Properties predicted by machine learning for possibly hypothetical materials (not calculations).

Rh(001)/Ta3N5(110) (pseudobrookite type) interface by ML-r²SCAN+rVV10 with HSE06 band edges → barrier height ΦBn 0.76 eV